Estimates from a network trained on simulations for real and hypothetical materials (not calculations):

HgIn(11-20)/HfW2(111) interface
functional: ML-r2SCAN+rVV10
work function difference (HgIn minus HfW2): -0.90 eV